| crystal | symmetry | case | theory | total energy change on exchanging the positions of two nearby atoms [eV] |
|---|---|---|---|---|
| B2TaW2 | P4/mbm | W–Ta exchange defect, charge: 0 | ML-r²SCAN | 0.01 |